Machine-learning estimates, not calculations

- TiIr3(111) covered by Ir(110): estimated r2SCAN+rVV10 work of separation 5.27 J/m²